# ML estimates for real and hypothetical materials (not simulated directly)

[ML-r2SCAN+rVV10] potassium magnesium bromide K2MgBr4 in P21, monoclinic: vibrational free energy F_vib at T = 100 K = 11 meV atom⁻¹
[ML-r²SCAN] VCrMo2CN in Pna21, orthorhombic: spin polarization at EF = 0 %
[ML-r²SCAN] Co2Rh5Pt2 in C2/m: estimated Eg (with SOC) = 0.0 eV
[ML-r2SCAN+U] BiHV2O7 in P21/c: valence band DOS mass = 3.0 m₀
[ML-r²SCAN] Y5Hf12CN13 in R-3m: isochoric specific heat capacity (298 K) = 0.23 kJ/(kg K)
[ML-r²SCAN] sodium palladium plutonium oxide Na4PdPuO6 in C2, monoclinic: valence band DOS mass = 8 m₀
[ML-HSE06] gadolinium oxide Gd2O3 in P-3m1, trigonal, (10-11) surface, from the bulk band edges: electron affinity (EA) = 1.1 eV
[ML-r2SCAN+rVV10] CaAgP(10-10) with a TiPtGe(100) overlayer: minimum atom–atom distance between film and substrate = 2.4 angstrom
[ML-r²SCAN] KNaAcTaO5 in P4/nmm, tetragonal, T/K = 300: % of heat-carrying phonon scattering from 4ph processes = 13
[ML-r²SCAN] Ba2Fe3O3S2 in Pbam, orthorhombic, T/K = 300: cutoff frequency for 50% of the phonon heat transport = 55 cm^-1
[ML-r²SCAN] Y3Ag4Al4 intermetallic in Immm, orthorhombic: imaginary part of the interband dielectric function at 1 eV = 30
[ML-r²SCAN] magnesium yttrium tin oxide MgY2SnO6 in R3, rhombohedral: ε_ion = 10
[ML-PBEsol] K6V2TcPd9 intermetallic in Immm, orthorhombic: net magnetization = 0.00 μB/atom
[ML-r2SCAN+rVV10] SbC2Se6 in C2/m, monoclinic: (ρλ)_max (worst transport axis) = 165 ×10⁻¹⁶ Ω m²
[ML-r2SCAN+rVV10] Sr21Ca3Sb12O4 in Amm2, orthorhombic: cohesive energy of the solid = 3.9 eV/atom
[ML-r2SCAN+rVV10] BeZnGe2As4 in P21, monoclinic: cohesive energy of the solid = 3.4 eV/atom
[ML-r2SCAN+U shifted to the HSE06 gap] Sr2Ni(BO3)2 in C2/m, monoclinic: long-wavelength refractive-index anisotropy = 0.08
[ML-r²SCAN] LaNi2Ga3 in P6/mmm: DOS(EF) = 0.49 per eV per atom
[ML-r²SCAN] ytterbium chromium silicide YbCr2Si2 in I4/mmm, tetragonal: imaginary part of the interband dielectric function at 2 eV = 20
[ML-r²SCAN] magnesium zirconium scandium nitride MgZr3ScN4 in P-3m1, trigonal: average sound velocity = 5.1 km s⁻¹
[ML-r2SCAN+rVV10] strontium yttrium scandium oxide SrYScO4 in P2/m, monoclinic, T/K = 300: median relaxation time of heat-carrying phonons = 7 ps
[ML-r²SCAN] Sr2ScRh4Sb3 in P-4m2: spectral reflectance R(λ) at 633 nm = 45 %
[ML-r²SCAN] Na2MnBr3 in Imm2: conduction-band density-of-states effective mass = 1.6 m₀
[ML-r2SCAN+U] mercury manganese cerium oxide HgMnCeO6 in P42/mmc, tetragonal, T/K = 300: cutoff frequency for 50% of the phonon heat transport = 59 cm^-1